Estimates for ideal, clean interfaces

ML-r2SCAN+rVV10 run on BaMoO3 (100) grown on Ac (100) finished: work of separation (WoS) = 2.9 J m⁻²
ML-r2SCAN+rVV10 run on ScSi (111) grown on InTe (110) finished: work of separation (WoS) = 1.3 J m⁻²